Rough figures, taken from calculations and perturbed at random

| compound | space group | system | functional | remark | result |
|---|---|---|---|---|---|
| HfZrO₄ | Pc, monoclinic | Y_Hf-C_O associate, an ordered alloy | approximate HSE06 | - | binding energy (positive if they attract) (Fermi level at the conduction band's bottom) -0.79 eV |
| zinc-blende InP | F4̄3m, cubic | Sn_In-Cd_In associate | approximate HSE06 | - | binding energy (positive if they attract) (between neutral defects) 1.62 eV |
| sapphire (Al₂O₃) | - | Zr_Al-C_O associate | approximate HSE06 | - | binding energy (positive if they attract) (C_O(-2) + Zr_Al(+1) → C_O–Zr_Al(-1)) 2 eV |
| wurtzite GaN | P63mc | interstitial F next to interstitial H | approximate HSE06 | F_i–H_i(+2) can rearrange into a lower defect; F_i–H_i can rearrange into a lower defect; F_i can rearrange into a lower defect | binding energy (positive if they attract) (F_i(+1) + H_i(+1) → F_i–H_i(+2)) 0.09 eV |
| wurtzite ZnO | P63mc | Cl on O's site next to In on Zn's site | approximate HSE06 | - | binding energy (positive if they attract) (Fermi level at the valence band's top) -0.78 eV |
| HfSiO₄ | I4₁/amd, tetragonal | F_O-B_Si associate | approximate HSE06 | the host may rearrange around F_O(-1) | binding energy (positive if they attract) (B_Si(-1) + F_O(-1) → B_Si–F_O(-2)) -0.08 eV |
| beta-Si3N4 | P63/m | C on N's site next to C on N's site | approximate HSE06 | - | binding energy (positive if they attract) (Fermi level at mid-gap) 0.5 eV |
| baddeleyite (ZrO₂) | - | F_O-Al_Zr associate | approximate HSE06 | - | binding energy (positive if they attract) (Al_Zr(-1) + F_O(+1) → Al_Zr–F_O(0)) 0.64 eV |
| cubic Y2O3 | Ia-3 | F on O's site next to interstitial H | approximate HSE06 | - | binding energy (positive if they attract) (between neutral defects) 3.11 eV |
| 4H-SiC | - | Oᵢ-Mg_Si associate | approximate HSE06 | - | binding energy (positive if they attract) (Mg_Si(-2) + O_i(0) → Mg_Si–O_i(-2)) 0.39 eV |
| quartz (SiO₂) | P3₂21, trigonal | Hᵢ-As_Si associate | approximate HSE06 | - | binding energy (positive if they attract) (between neutral defects) 4.43 eV |
| beta-Ga₂O₃ | - | Zr_Ga-Ti_Ga associate | approximate HSE06 | - | binding energy (positive if they attract) (Ti_Ga(0) + Zr_Ga(+1) → Ti_Ga–Zr_Ga(+1)) -0.02 eV |
| o-HfO₂ | Pca2₁, orthorhombic | Va_Hf-F_O associate | approximate HSE06 | F_O–v_Hf can rearrange into a lower defect; v_Hf can rearrange into a lower defect | binding energy (positive if they attract) (F_O(+1) + v_Hf(-2) → F_O–v_Hf(-1)) 1.55 eV |
| zircon-type ZrSiO₄ | - | Va_Si-Va_O associate | approximate HSE06 | v_O–v_Si can rearrange into a lower defect; v_Si can rearrange into a lower defect | binding energy (positive if they attract) (v_O(+2) + v_Si(-4) → v_O–v_Si(-2)) 5.36 eV |
| zinc-blende SiGe | F-43m | P on Ge's site next to a vacancy of Si, an ordered alloy | approximate HSE06 | - | binding energy (positive if they attract) (Fermi level at mid-gap) 1.03 eV |
| cubic Sc₂O₃ | - | Si_Sc-N_O associate | approximate HSE06 | - | binding energy (positive if they attract) (N_O(+1) + Si_Sc(+1) → N_O–Si_Sc(+2)) 0.43 eV |
| MgO | Fm-3m | Li on Mg's site next to a vacancy of Mg | approximate HSE06 | - | binding energy (positive if they attract) (Li_Mg(-1) + v_Mg(0) → Li_Mg–v_Mg(-1)) 0.58 eV |
| 2H-MoS2 | P63/mmc | F on S's site next to Nb on Mo's site | approximate HSE06 | - | binding energy (positive if they attract) (F_S(+1) + Nb_Mo(-1) → F_S–Nb_Mo(0)) 1.08 eV |
| alpha-quartz GeO2 | P3121 | Si on Ge's site next to a vacancy of O | approximate HSE06 | Si_Ge–v_O(+2) may not be converged | binding energy (positive if they attract) (Si_Ge(0) + v_O(+2) → Si_Ge–v_O(+2)) -0.03 eV |
| diamond-cubic Ge | - | Hᵢ-B_Ge associate | approximate HSE06 | - | binding energy (positive if they attract) (between neutral defects) 1.94 eV |
| C | Fd-3m | vacancy of C next to a vacancy of C | approximate HSE06 | - | binding energy (positive if they attract) (between neutral defects) 3.57 eV |
| ZB GaAs | - | As_Ga-As_Ga associate | approximate HSE06 | the host may rearrange around As_Ga–As_Ga(0) | binding energy (positive if they attract) (As_Ga(0) + As_Ga(0) → As_Ga–As_Ga(0)) 0.23 eV |
| diamond cubic Si | Fd-3m | Bi on Si's site next to interstitial F | approximate HSE06 | - | binding energy (positive if they attract) (Bi_Si(+1) + F_i(+1) → Bi_Si–F_i(+2)) -0.43 eV |
| rhombohedral LaAlO3 | R-3c | Ca on La's site next to N on O's site | approximate HSE06 | - | binding energy (positive if they attract) (Ca_La(-1) + N_O(+4) → Ca_La–N_O(+3)) 2.05 eV |